Predictions of a model fitted to DFT for known or invented materials.

Crystal, Symmetry, System, Functional, Result
ZnAl12La12O34, "P1, No. 1", -, ML-DFT-r2SCAN, direction-averaged phonon thermal conductivity of the isotopically pure crystal at 300 K from the Boltzmann transport equation with r2SCAN 5 W m-1 K-1
Re2Rb3Cs3O10, "I4/mcm, No. 140", temperature: 300, ML-DFT-r2SCAN, direction-averaged phonon thermal conductivity of the isotopically pure crystal at 300 K from the Boltzmann transport equation with r2SCAN 0.5 W m-1 K-1
Ti2YCuO8, "C2/c, No. 15", at 300 kelvin, ML-DFT-r2SCAN, kL (no isotope scattering) 5 W m-1 K-1
Ho2Sc6SiBr2O12, P-31m, at 300 K, ML-DFT-r2SCAN, kL (no isotope scattering) 5 W m-1 K-1
K2TiBr6O18, "R-3, No. 148", at 300 kelvin, ML-DFT-r2SCAN, kL (no isotope scattering) 1.0 W m-1 K-1
Na5Tm2Fe3Mo10O40, P-3, at 300 K, ML-r2SCAN+U, kL (no isotope scattering) 1.1 W m-1 K-1
KErTe2, R-3m, -, ML-DFT-r2SCAN, direction-averaged phonon thermal conductivity of the isotopically pure crystal at 300 K from the Boltzmann transport equation with r2SCAN 2.9 W m-1 K-1
Mn3Sb2O4I4, Cmce, at 300 K, ML-r2SCAN+U, kL (no isotope scattering) 0.9 W m-1 K-1
AgPbAuO2, C2/c, temperature: 300, ML-DFT-r2SCAN, direction-averaged phonon thermal conductivity of the isotopically pure crystal at 300 K from the Boltzmann transport equation with r2SCAN 2.0 W m-1 K-1
V2MnLi3O9, "P-43m, No. 215", at 300 kelvin, ML-r2SCAN+U, kL (no isotope scattering) 2.5 W m-1 K-1
Pb5Sn2Ca5S12, "C2, No. 5", temperature: 300, ML-r2SCAN+rVV10, direction-averaged phonon thermal conductivity of the isotopically pure crystal at 300 K from the Boltzmann transport equation with r2SCAN 1.0 W m-1 K-1
SrCaAs4O12, C2/m, at 300 K, ML-DFT-r2SCAN, kL (no isotope scattering) 2.7 W m-1 K-1
MgCaB4P4, "P4_12_12, No. 92", -, ML-r2SCAN+rVV10, direction-averaged phonon thermal conductivity of the isotopically pure crystal at 300 K from the Boltzmann transport equation with r2SCAN 8 W m-1 K-1
BaNa4Sb2, "R-3m, No. 166", -, ML-r2SCAN+rVV10, direction-averaged phonon thermal conductivity of the isotopically pure crystal at 300 K from the Boltzmann transport equation with r2SCAN 1.4 W m-1 K-1
Mo2CaO4, "Fd-3m, No. 227", at 300 kelvin, ML-r2SCAN+U, kL (no isotope scattering) 11 W m-1 K-1
Ba3GeO5, "P4/mmm, No. 123", at 300 kelvin, ML-DFT-r2SCAN, kL (no isotope scattering) 1.4 W m-1 K-1
ZnMgAsF, "P4/nmm, No. 129", at 300 kelvin, ML-DFT-r2SCAN, kL (no isotope scattering) 2.7 W m-1 K-1
ZnGd3SiTe7, "P6_3, No. 173", at 300 kelvin, ML-DFT-r2SCAN, kL (no isotope scattering) 0.8 W m-1 K-1
PtCdF6, "R-3, No. 148", -, ML-r2SCAN+rVV10, direction-averaged phonon thermal conductivity of the isotopically pure crystal at 300 K from the Boltzmann transport equation with r2SCAN 2.7 W m-1 K-1
GaSbO4, Cmmm, temperature: 300, ML-DFT-r2SCAN, direction-averaged phonon thermal conductivity of the isotopically pure crystal at 300 K from the Boltzmann transport equation with r2SCAN 35 W m-1 K-1
AcSbS3, "P2_1/c, No. 14", -, ML-r2SCAN+rVV10, direction-averaged phonon thermal conductivity of the isotopically pure crystal at 300 K from the Boltzmann transport equation with r2SCAN 1.0 W m-1 K-1
Al2CuNaS4, "Pc, No. 7", -, ML-r2SCAN+rVV10, direction-averaged phonon thermal conductivity of the isotopically pure crystal at 300 K from the Boltzmann transport equation with r2SCAN 2.2 W m-1 K-1
Ir2Sn3S3, "R-3, No. 148", -, ML-DFT-r2SCAN, direction-averaged phonon thermal conductivity of the isotopically pure crystal at 300 K from the Boltzmann transport equation with r2SCAN 10 W m-1 K-1
Gd2PbO5, Cmcm, at 300 K, ML-DFT-r2SCAN, kL (no isotope scattering) 7 W m-1 K-1
Mg4Se3S, "P6_3/mmc, No. 194", at 300 kelvin, ML-r2SCAN+rVV10, kL (no isotope scattering) 5 W m-1 K-1
ZnCdSi2As4, "I-4, No. 82", -, ML-DFT-r2SCAN, direction-averaged phonon thermal conductivity of the isotopically pure crystal at 300 K from the Boltzmann transport equation with r2SCAN 11 W m-1 K-1
C7H6N4NiS2, "P2_1/c, No. 14", at 300 kelvin, ML-r2SCAN+rVV10, kL (no isotope scattering) 1.6 W m-1 K-1
Sr2SiS4, "Pnma, No. 62", -, ML-DFT-r2SCAN, direction-averaged phonon thermal conductivity of the isotopically pure crystal at 300 K from the Boltzmann transport equation with r2SCAN 1.9 W m-1 K-1
SrPSe3, P21/c, temperature: 300, ML-DFT-r2SCAN, direction-averaged phonon thermal conductivity of the isotopically pure crystal at 300 K from the Boltzmann transport equation with r2SCAN 1.1 W m-1 K-1
VPO2F6, "P2_13, No. 198", at 300 kelvin, ML-DFT-r2SCAN, kL (no isotope scattering) 0.9 W m-1 K-1
NaZnCl3, Pban, at 300 K, ML-DFT-r2SCAN, kL (no isotope scattering) 0.6 W m-1 K-1
NH4Cl, "P6_3/mmc, No. 194", at 300 kelvin, ML-DFT-r2SCAN, kL (no isotope scattering) 4 W m-1 K-1